# Output of a DFT surrogate for materials that may not exist

formula	symmetry	method	ionic contribution to the dielectric constant
NiTiP2O8	#146	ML-r²SCAN+U and HSE06	6.6
SrZnMnF6 (strontium zinc manganese fluoride)	#149	ML-r²SCAN+U and HSE06	5.8
SnPtO4 (tin platinum oxide)	#51	ML-r²SCAN and r²SCAN+rVV10	5.2
Rb2NaC6N9	P63/m	ML-DFT-r2SCAN	2.51